# Estimates from a network trained on simulations for materials that may not exist

We ran ML-r²SCAN + spin-orbit coupling on ordered Rb₀.₇₅K₀.₂₅Br in Cmmm and found that its VB spin splitting is 0.00 meV.
We ran ML-r²SCAN + spin-orbit coupling on AgK₄Br₅ in I4 and found that its VB spin splitting is 0.56 meV.
When C₁₉H₁₅ClO₂S in P1̄ is calculated with ML-r²SCAN + spin-orbit coupling, the VB spin splitting is 0.00 meV.
When PbRb₂As₂S₆ in P3̄ is calculated with ML-r²SCAN + spin-orbit coupling, the VB spin splitting is 0.00 meV.
When Si₂₆H₁₉N₃O₆ in C2 is calculated with ML-r²SCAN + spin-orbit coupling, the VB spin splitting is 0.02 meV.
When ordered ScAl₀.₄In₀.₆Au₂S₆ in Fdd2 is calculated with ML-r²SCAN + spin-orbit coupling, the VB spin splitting is 0.23 meV.
We ran ML-r²SCAN + spin-orbit coupling on Au₆AlScSr₁₅Ba₂O₂₉ in Imm2 and found that its VB spin splitting is 0.18 meV.
We ran ML-r²SCAN + spin-orbit coupling on MgTeO₃ in P2₁/c and found that its VB spin splitting is 0.00 meV.
When NaSr₃Ge₂RhS₉ in Pm is calculated with ML-r²SCAN + spin-orbit coupling, the VB spin splitting is 0.60 meV.
When Mg6As3P in P21/c is calculated with ML-r²SCAN + spin-orbit coupling, the VB spin splitting is 0.00 meV.
We ran ML-r²SCAN + spin-orbit coupling on KSF₅ in Pnma and found that its VB spin splitting is 0.00 meV.
When AlSrBaSiN in Cc is calculated with ML-r²SCAN + spin-orbit coupling, the VB spin splitting is 0.49 meV.
We ran ML-r²SCAN + spin-orbit coupling on ordered Sr₀.₅Ca₀.₅S in P4/nmm and found that its VB spin splitting is 0.00 meV.
When V₂Rb₄O₇ in C2/m is calculated with ML-r²SCAN + spin-orbit coupling, the VB spin splitting is 0.00 meV.
We ran ML-r²SCAN + spin-orbit coupling on NbHfLa₂N₅ in Cmc2₁ and found that its VB spin splitting is 8.06 meV.
We ran ML-r²SCAN + spin-orbit coupling on CuCoS2 in R-3c and found that its VB spin splitting is 0.00 meV.
When Al4Ge3B2N10 in Cc is calculated with ML-r²SCAN + spin-orbit coupling, the VB spin splitting is 0.03 meV.
We ran ML-r²SCAN + spin-orbit coupling on Fe₂CaTe₄ in P3̄ and found that its VB spin splitting is 0.00 meV.
We ran ML-r²SCAN + spin-orbit coupling on LuLaNa₂Se₂S₂ in P4̄ and found that its VB spin splitting is 0.02 meV.
When Ba2NI in R-3m is calculated with ML-r²SCAN + spin-orbit coupling, the VB spin splitting is 0.00 meV.
When Na₂Si₃O₇ in Pbcm is calculated with ML-r²SCAN + spin-orbit coupling, the VB spin splitting is 0.00 meV.
We ran ML-r²SCAN + spin-orbit coupling on C12H15NO in P21 and found that its VB spin splitting is 0.01 meV.
We ran ML-r²SCAN + spin-orbit coupling on C2F8P2S2Be2 in Pbca and found that its VB spin splitting is 0.00 meV.
We ran ML-r²SCAN + spin-orbit coupling on SiH₂ in P2₁/m and found that its VB spin splitting is 0.00 meV.
We ran ML-r²SCAN + spin-orbit coupling on Bi₂CaRa₂ in P3̄m1 and found that its VB spin splitting is 0.00 meV.
When TaTi₃AlCa₅Ge₅O₂₅ in P1̄ is calculated with ML-r²SCAN + spin-orbit coupling, the VB spin splitting is 0.00 meV.
When C₁₉H₁₅NO₂S in P1̄ is calculated with ML-r²SCAN + spin-orbit coupling, the VB spin splitting is 0.00 meV.
When SrLa2Sc2O7 in I4/mmm is calculated with ML-r²SCAN + spin-orbit coupling, the VB spin splitting is 0.00 meV.
We ran ML-r²SCAN + spin-orbit coupling on VSn₂O₄F in P2₁/c and found that its VB spin splitting is 0.00 meV.
We ran ML-r²SCAN + spin-orbit coupling on HfSc₂Se₅ in Pnma and found that its VB spin splitting is 0.00 meV.
When Sr₂AgTlBr₆ in R3 is calculated with ML-r²SCAN + spin-orbit coupling, the VB spin splitting is 19.06 meV.
When HfCa₂O₄ in P4₂/ncm is calculated with ML-r²SCAN + spin-orbit coupling, the VB spin splitting is 0.00 meV.